Output of a DFT surrogate for possibly hypothetical materials

ML-r2SCAN gives ordered SrCuSi₁.₈Ge₁.₂ [I4mm] (remark: without LO-TO splitting) a highest Γ-point phonon frequency of 367 1/cm.

ML-r2SCAN predicts that Y₂OSe₂ [Cmc2₁] (remark: without LO-TO splitting) has a highest Γ-point phonon frequency of 491 1/cm.

ML-r²SCAN+rVV10 predicts that Np₂TaTl₁₈V₃S₂₄ [P-43m] (remark: without LO-TO splitting) has a highest Γ-point phonon frequency of 450 1/cm.

ML-r2SCAN predicts that ordered Mg₀.₅Zn₀.₅InBO₄ [Pnma] (remark: without LO-TO splitting) has a highest Γ-point phonon frequency of 1227 1/cm.

ML-r2SCAN gives NaPr₂OsO₆ [P2₁/c] (remark: without LO-TO splitting) a highest Γ-point phonon frequency of 707 1/cm.

ML-r2SCAN gives Li2CdSnTe4 [Pmn21] (remark: without LO-TO splitting) a highest Γ-point phonon frequency of 314 1/cm.

ML-r2SCAN gives SrSm₂WAuO₇ [I2₁3] (remark: without LO-TO splitting) a highest Γ-point phonon frequency of 781 1/cm.

ML-r²SCAN+U gives Rb₃Mn₂Cr₃F₁₇ [P3m1] (remark: without LO-TO splitting) a highest Γ-point phonon frequency of 642 1/cm.

ML-r²SCANh gives C17H18FeO [P1] (remark: without LO-TO splitting) a highest Γ-point phonon frequency of 3178 1/cm.

ML-r2SCAN gives NaCrS2 [P-3m1] (remark: without LO-TO splitting) a highest Γ-point phonon frequency of 349 1/cm.

ML-r²SCAN+rVV10 predicts that Li₄CdGe₂TeS₆ [Cc] (remark: without LO-TO splitting) has a highest Γ-point phonon frequency of 434 1/cm.

ML-r²SCAN+rVV10 gives NaTlBiSbSe3S3 [Pnma] (remark: without LO-TO splitting) a highest Γ-point phonon frequency of 342 1/cm.

ML-r2SCAN predicts that YGa₃Cu₂P₂O₄ [P-3m1] (remark: without LO-TO splitting) has a highest Γ-point phonon frequency of 676 1/cm.

ML-r²SCAN+U predicts that Co₈Pt₈Se₇O₂₁ [Fd-3m] (remark: without LO-TO splitting) has a highest Γ-point phonon frequency of 680 1/cm.

ML-r²SCANh predicts that NaBa₃(HAsO₄)₂(AsO₄) [C2/c] (remark: without LO-TO splitting) has a highest Γ-point phonon frequency of 2743 1/cm.

ML-r2SCAN gives Ga2Se2O [R-3c] (remark: without LO-TO splitting) a highest Γ-point phonon frequency of 714 1/cm.

ML-HSE06 gives scandium pyrogermanate [Imm2] (remark: without LO-TO splitting) a highest Γ-point phonon frequency of 917 1/cm.

ML-r²SCAN+rVV10 gives Ba₃Be₆Al₂Si₂S₁₅ [I4/mmm] (remark: without LO-TO splitting) a highest Γ-point phonon frequency of 694 1/cm.

ML-r²SCAN+U predicts that AgCu₃O₂ [Ibam] (remark: without LO-TO splitting) has a highest Γ-point phonon frequency of 626 1/cm.

ML-r2SCAN predicts that potassium aluminate [P6₃/mmc] (remark: without LO-TO splitting) has a highest Γ-point phonon frequency of 763 1/cm.

ML-r2SCAN predicts that LaNdO₂Se [Cmc2₁] (remark: without LO-TO splitting) has a highest Γ-point phonon frequency of 482 1/cm.

ML-r2SCAN gives W₃Ge₂ [P4/mmm] (remark: without LO-TO splitting) a highest Γ-point phonon frequency of 281 1/cm.

ML-r2SCAN gives Sc₂Si₂Ge₂O₁₁ [Fd-3m] (remark: without LO-TO splitting) a highest Γ-point phonon frequency of 916 1/cm.

ML-r²SCAN+U gives VAg2PO6 [R-3] (remark: without LO-TO splitting) a highest Γ-point phonon frequency of 930 1/cm.